Approximate values from a learned model for real and hypothetical materials (not calculations)

We ran ML-r2SCAN on Sr3CaSi2S14 in P21/c and found that its bulk elastic modulus is 34.5 GPa. We ran ML-HSE06 on amorphous Al64Si33Ti3 oxynitride with 14% N (remark: a learned potential made the glass) and found that its estimated band gap including tail states is 4.03 eV. We ran ML-r2SCAN+rVV10 on Ba5Ta4O15(0001) on top of hexagonal CdSe(11-20) (remark: this method failed a lab check) and found that its interface separation energy is 0.36 J/m². When Cs7Ag3 in P-3m1 is calculated with ML-r2SCAN, the modulus of elasticity in shear is 3.60 GPa. We ran ML-r2SCAN on CsZr2(AsO4)3 in P213 and found that its modulus of elasticity in shear is 40.3 GPa. We ran an ML model of an optimally tuned hybrid with spin-orbit coupling on Zn2SnGeP4 in P2221 and found that its estimated band gap is 1.74 eV. We ran ML-HSE06 on FeGa2Te4 in I-4 and found that its estimated band gap is 1.70 eV. We ran ML-r2SCAN+rVV10 on amorphous SiO2–Al2O3–GeO2 (58.7 mol% SiO2, 25 mol% Al2O3, 16.2 mol% GeO2) (remark: a learned potential made the glass) and found that its E_form is -2.85 eV/atom. When SrAg9Zn2 in I41/amd is calculated with ML-r2SCAN, the estimated band gap is 0.00 eV. We ran ML-r2SCAN+rVV10 with HSE06 band edges on Mo(110) on Mg-ended KMgF3(001) (cubic perovskite structure) and found that its n-type barrier height is 4.05 eV. When amorphous Hf70Co30 is calculated with ML-r2SCAN (remark: a learned potential made the glass), the E_form is -0.10 eV/atom. We ran ML-r2SCAN on the (001) Ruddlesden–Popper NaSmTiO4 surface in P4/nmm (from the bulk band edges) (remark: 4f levels left out) and found that its ionization potential (IP) is 5.13 eV. When Sr3Cu2O4 in C2/m is calculated with ML-r2SCAN, the static dielectric constant ε_0 is 10.5. We ran ML-HSE06 + SOC on AlP/GaAs0.875P0.125 on Zn0.8125Cd0.1875S(110) (remark: this method failed a lab check) and found that its conduction band offset (second layer relative to the first layer) is 0.47 eV. We ran ML-r2SCAN on Sb and Y on each other's sites in YSb2 in Fd-3m (charge: 0) and found that its close anti-site pair energy is 2.79 eV. When Ni3In(AsO3)3 in R-3 is calculated with ML-r2SCAN, the static dielectric constant ε_0 is 8.4. We ran ML-r2SCAN+rVV10 on Li4Be3O5 in C2 and found that its modulus of elasticity in shear is 90 GPa. When H in an interstitial position (H_i) in Al4SiC4 in P63mc is calculated with an ML model of the study of a defect (r2SCAN, against HSE06's band edges, with one trapped carrier's self-interaction removed) (remark: further charges may be stable), the defect formation enthalpy at mid-gap E_F under the growth conditions most favourable to the defect is 1.18 eV. When Mg5Sc20Ta6Nb9N40 in R-3m is calculated with ML-r2SCAN, the formation enthalpy is -1.76 eV/atom. We ran ML-r2SCAN on ScNi2CoBe2 in Cmmm and found that its intrinsic resistivity at 300 K is 13.4 uOhm cm. We ran ML-r2SCAN+rVV10 on the monolayer Bi2Se3/Zn(10-10) interface and found that its unrelaxed separation energy per unit area is 0.42 J/m². When amorphous SiO2/HfO2 with an oxide layer of 75% V and 25% Sm is calculated with ML-r2SCAN (remark: a learned potential made the glass; this method failed a lab check; the HfO2 is largely crystalline), the V_th shift is -0.259 V. We ran ML-r2SCAN on the (110) FeCoNi3 surface in Cm and found that its surface energy per unit area is 2.56 J/m². We ran ML-r2SCAN on TlC8 in Fddd and found that its bulk elastic modulus is 116 GPa.